# Machine-learning estimates for materials that may not exist

Q: What does ML-r2SCAN meta-GGA give for Zr₅Ti₃NiPd₃ (space group C2/m)?
A: The imaginary part of the interband dielectric function at 5 eV is 9.0.

Q: What does ML-r2SCAN meta-GGA give for SrGe₃Si (space group I4mm)?
A: The imaginary part of the interband dielectric function at 5 eV is 7.44.

Task: estimate the ML-r2SCAN meta-GGA result for Ba₂Sr₂InSnAsPt₇ (space group R-3m).
Answer: imaginary part of the interband dielectric function at 5 eV 5.52

Task: estimate the ML-r2SCAN meta-GGA result for PtCr₂ (space group P4/mmm).
Answer: imaginary part of the interband dielectric function at 5 eV 9.3

Task: estimate the ML-r2SCAN meta-GGA result for Ba₂LaMg₃Zn₃Ge₆ (space group I-4m2).
Answer: imaginary part of the interband dielectric function at 5 eV 7.02

Task: estimate the ML-r2SCAN meta-GGA result for ZrNi5Cu2 (space group Pbam).
Answer: imaginary part of the interband dielectric function at 5 eV 7.78

Q: What does ML-r2SCAN meta-GGA give for LaCrVPt (space group P4/nmm)?
A: The imaginary part of the interband dielectric function at 5 eV is 8.8.

Q: What does ML-r2SCAN meta-GGA give for Rh₂CoPd (space group Cmcm)?
A: The imaginary part of the interband dielectric function at 5 eV is 5.36.